Estimated by a model fitted to DFT

rhombohedral NaScO₂(10-14)/perovskite GdScO₃(100) junction by ML-predicted r²SCAN+rVV10 -> work of separation 1.37 J/m²
cubic YPt₃(110)/rock-salt NaI(100) junction by ML-predicted r²SCAN+rVV10 (remark: this method failed a lab check: work of separation) -> work of separation 0.94 J/m²
cubic V₃Sb(111)/tetragonal TaAs(001) junction by ML-predicted r²SCAN+rVV10 -> work of separation 4.76 J/m²
fcc Au(111)/chalcopyrite CuAlTe₂(001) junction by ML-predicted r²SCAN+rVV10 (remark: this method failed a lab check: work of separation) -> work of separation 1.05 J/m²
cubic NbC(100)/tetragonal FePt(001) junction by ML-predicted r²SCAN+rVV10 -> work of separation 3.65 J/m²
Pnma Bi2S3(100) on Pm-3m RbCaF3(110) by ML-predicted r²SCAN+rVV10 -> work of separation 0.37 J/m²
tetragonal Nb₅Se₄(110)/CrB-type TaB(010) junction by ML-predicted r²SCAN+rVV10 -> work of separation 3.06 J/m²
orthorhombic ScSi(010)/C49 ZrSi₂(021) junction by ML-predicted r²SCAN+rVV10 -> work of separation 2.14 J/m²
Fm-3m Th(110) on P-3m1 Ta2C(10-10) by ML-predicted r²SCAN+rVV10 -> work of separation 4.79 J/m²
tetragonal Ta₅Ge₃(110)/4H-CdBr₂(0001) junction by ML-predicted r²SCAN+rVV10 (remark: this method failed a lab check: work of separation) -> work of separation 0.66 J/m²
P-3m1 Sc2C(0001) on Fm-3m InTe(110) by ML-predicted r²SCAN+rVV10 -> work of separation 2.32 J/m²
α-V₃S(110)/orthorhombic Ba₂ZnAs₂(010) junction by ML-predicted r²SCAN+rVV10 (remark: this method failed a lab check: work of separation) -> work of separation 1 J/m²
cubic YB₆(110)/hexagonal Sc₅Si₃(10-10) junction by ML-predicted r²SCAN+rVV10 -> work of separation 3.81 J/m²
bcc Li(111)/hexagonal LaGa₂(0001) junction by ML-predicted r²SCAN+rVV10 -> work of separation 2.15 J/m²
P-3m1 Sc2C(01-11) on P-3m1 Sm2O2Se(01-11) by ML-predicted r²SCAN+rVV10 (remark: this method failed a lab check: work of separation) -> work of separation 2.22 J/m²
CsCl-type TmTl(100)/cubic Cs₂SnCl₆(100) junction by ML-predicted r²SCAN+rVV10 (remark: this method failed a lab check: work of separation) -> work of separation 1.26 J/m²